# ML estimates for materials that may not exist

| crystal | symmetry | system | method | remark | result |
|---|---|---|---|---|---|
| CuNi7O12 | Im-3 | (110) surface | ML-RPBE | - | adsorption energy of atomic hydrogen at the GGA-RPBE level -1.65 eV |
| O8 Ti1 Zr3 | I-42m | interstitial Ge atom | an ML model of the study of a defect (r²SCAN, against HSE06's band edges) | further charges may be stable | formation energy of the defect with the Fermi level at mid-gap, under growth conditions that favour it 2.35 eV |
| Ir | Fm-3m | dilute Mn impurity | ML-DFT (r2SCAN) | - | dissolution energy from the elemental solute -0.92 eV |
| Mg1 Te3 Zn2 | Cc | antisite Te on the Zn sublattice | ML-r²SCAN+rVV10 with HSE06 band edges | further charges may be stable | (0/-) acceptor level above the valence band 1.50 eV |
| glassy aluminum silicon tantalum oxynitride (Si/(Al+Si+Ta) = 0.34, Ta/(Al+Si+Ta) = 0.13, N/(N+O) = 0.21) | - | - | ML-DFT (r2SCAN) | a learned potential made the glass | predicted E_g (with band tails) 3.08 eV |
| SiO₂/HfO₂ (amorphous, oxide dipole layer with Mo/Zr = 50/50) | - | - | ML-DFT (r2SCAN) | a learned potential made the glass; this method failed a lab check; the HfO2 is largely crystalline | shift in threshold voltage -0.177 V |
| Ag3 Fe1 Ti8 | P4/mmm | - | ML-DFT (r2SCAN) | - | B_0 124 GPa |
| As1 K2 Li1 O4 | C2/m | Na atom occupying a Li lattice site | an ML model of the study of a defect (r²SCAN, against HSE06's band edges, with one trapped carrier's self-interaction removed) | further charges may be stable | formation energy of the defect with the Fermi level at mid-gap, under growth conditions that favour it 0.14 eV |
| BeSi | Pnma | (010) surface | ML-r²SCAN+rVV10 | - | work function Φ 4.60 eV |
| Mo1 Ni5 W4 | P4/mmm | - | ML-DFT (r2SCAN) | - | rigidity modulus 121 GPa |
| Ga4 O9 Sr3 | P-43m | - | ML-r²SCAN0 | - | static relative permittivity 8.5 |
| Cd1 Cr2 Cu2 Mn1 O12 Y1 | P4mm | - | ML-r²SCAN+U+rVV10 | - | predicted band gap 0.22 eV |
| glassy Si₀.₆₃Y₀.₂₈Ta₀.₀₉O₁.₉ | - | - | ML-DFT (r2SCAN) | a learned potential made the glass | energy of formation -3.15 eV per atom |
| Ca1 F2 | Fd-3m | (111) surface plane | ML-r²SCAN+rVV10 | - | surface energy 0.49 J/m2 |
| glassy Sn₀.₁₄Se₀.₅₅S₀.₃₁ | - | - | ML-DFT (r2SCAN) | a learned potential made the glass | low-frequency dielectric constant 8.6 |
| Mo3Si on In2AsP(110) | - | - | ML-DFT (r2SCAN) | - | interfacial energy σ 1.45 J/m2 |
| PbTeO4 | C2/c | (101) surface, from the bulk band edges | ML-hybrid DFT (HSE06) | - | ionization energy 7.21 eV |
| Ba6 Cl2 O12 Ru3 | Pna2₁ | - | ML-hybrid DFT (HSE06) | - | predicted band gap 2.09 eV |
| Cu1 P3 Pd4 Sr2 | P-4m2 | neutral Pd-site vacancy, in the palladium-rich limit | ML-DFT (r2SCAN) | - | ΔE_f 0.98 eV |
| Nd3Sm3Si6Ge6N22 | P4bm | - | ML-r²SCANh | - | electronic part of the relative permittivity (ε_el) 5.08 |
| Cu3 Se4 Zr1 | Amm2 | (001) surface plane | ML-DFT (r2SCAN) | - | work function Φ 5.62 eV |
| melt-quenched amorphous Zr₀.₆₉Nb₀.₂₁Hf₀.₀₇Si₀.₀₃ | - | - | ML-DFT (r2SCAN) | a learned potential made the glass | formation energy E_f 0.09 eV per atom |
| Ac3 Ho9 O24 Pu2 | R-3 | (0001) surface plane | ML-DFT (r2SCAN) | 4f levels left out | ionization energy 4.96 eV |
| Cs4Cd3I10 | I4/mmm | - | ML-DFT (r2SCAN) | - | m_e* 0.29 m_e |